Estimates for ideal, clean interfaces

ML-predicted r2SCAN+rVV10 gives ErSb (100) (Fm-3m)/AgInSe2 (110) (I-42d) (remark: this method failed a lab check: work of separation) a work of separation of 0.77 J/m².
ML-predicted r2SCAN+rVV10 predicts that Im-3m Mo(100) on P-6m2 NbN(10-10) has a work of separation of 3.65 J/m².
ML-predicted r2SCAN+rVV10 gives YSb (100) (Fm-3m)/PbS (100) (Fm-3m) (remark: this method failed a lab check: work of separation) a work of separation of 1.21 J/m².
ML-predicted r2SCAN+rVV10 gives Pt2Ge3 (100) (Pnma)/AgAlTe2 (101) (I-42d) (remark: this method failed a lab check: work of separation) a work of separation of 1.25 J/m².